{"compound": "rhombohedral Nd(HCO₂)₃ (neodymium formate)", "space_group": "No. 160", "method": "ML-r²SCAN", "highest polar LO phonon frequency [1/cm]": 3062}
{"compound": "Ba2CaSe3", "space_group": "P-3m1", "method": "ML-r²SCAN+rVV10 and r²SCAN", "highest polar LO phonon frequency [1/cm]": 227}
{"compound": "orthorhombic Sb₂Te₃ (antimony(III) telluride)", "space_group": "No. 62", "method": "ML-r²SCAN+rVV10 and r²SCAN", "highest polar LO phonon frequency [1/cm]": 178}
{"compound": "tetragonal MgAs₂", "space_group": "No. 98", "method": "ML-r²SCAN and r²SCAN+rVV10", "highest polar LO phonon frequency [1/cm]": 314}
{"compound": "Nb2O5", "space_group": "C2/m", "method": "ML-r²SCAN+rVV10 and r²SCAN", "highest polar LO phonon frequency [1/cm]": 1023}
{"compound": "orthorhombic BiCoF₅", "space_group": "No. 31", "method": "ML-r²SCAN+U and HSE06", "highest polar LO phonon frequency [1/cm]": 533}
{"compound": "tetragonal Mn₆CdCo₂F₁₈", "space_group": "No. 136", "method": "ML-r²SCAN+U and HSE06", "highest polar LO phonon frequency [1/cm]": 509}
{"compound": "Ba4Ag3As3Pt2Se8", "space_group": "R-3", "method": "ML-r²SCAN", "highest polar LO phonon frequency [1/cm]": 259}